ML-r²SCAN predicts that Gd₃Pd₂Tl₃ in P6̄2m, no. 189 has an incompressibility of 74 GPa.

ML-r2SCAN+rVV10, without spin-orbit coupling, over all directions gives K2Ge2AsSe4 in P21/c an electron band mass of 0.9 m₀.

ML-r²SCAN predicts that La2SbS5 in P-1 has an incompressibility of 45 GPa.

ML-HSE gives amorphous Y66Si24La10 oxynitride with 15% N (remark: a learned potential made the glass) a predicted E_gap (incl. tail states) of 4.2 eV.

an ML model of a learned potential predicts that S₅₃Ge₂₄Si₁₂Ga₁₁ glass has a ρ of 2.9 g/cm3.

ML-r²SCAN predicts that NaMg4P3 in R-3m (temperature: 300) has an isotope-pure κph at T = 300 K, averaged over directions (BTE, r2SCAN) of 2.6 W m-1 K-1.

ML-r2SCAN+rVV10 predicts that LiTi₃Te₆ in P3̄m1, no. 164 has a shear elastic modulus of 23 GPa.

ML-r2SCAN+rVV10 predicts that the Hf₂SiSe₄ bilayer (remark: this method failed a lab check) has a separation work of 0.32 J m-2.

ML-r²SCAN predicts that a (110)-oriented Ta₆Cu₁₆Zn₇ surface in Fm3̄m, no. 225 has an OH adsorption energy using the regularized-restored SCAN (r²SCAN) functional of -2.2 eV.

ML-r2SCAN+rVV10 with HSE06 band edges gives Pm-3m CuAu3(100) on R-3m Ba3Nb2O8(01-12) (remark: this method failed a lab check) an electron injection barrier of 2.5 eV.

ML-r2SCAN with HSE06's shift gives HfO₂-La₂O₃-ZrO₂ glass (molar ratio 64:12.4:23.6) (remark: a learned potential made the glass; this method failed a lab check) a predicted band gap energy by the Tauc method of 5.4 eV.

ML-r²SCAN gives crystalline Re deposited on a-HfSiO₄ (remark: a learned potential made the glass; this method failed a lab check) an eWF of 4.7 eV.